formula & symmetry & theory & smallest principal plasma frequency [eV] \\
\hline
URhAu₅ & P4/mmm & ML-DFT-r2SCAN & 2.6 \\
Zn₆RhBi₂ & P6̄2m & ML-DFT-r2SCAN & 4.4 \\
Ru3CrCo2 & Fmm2 & ML-DFT-r2SCAN & 3.2 \\
Ca3Pt2Mg4 & C2/m & ML-DFT-r2SCAN & 3.4 \\
Y₈ZnSe₄O₃ & R3̄m & ML-r2SCAN+rVV10 & 2.2 \\
Sc₄SiSb₂N & Cmcm & ML-DFT-r2SCAN & 1.5 \\
VRh2Fe3 & Cmmm & ML-DFT-r2SCAN & 3.6 \\
Mn₆Nb₂Cr₅Ir₆ & P6₃/mmc & ML-DFT-r2SCAN & 1.6 \\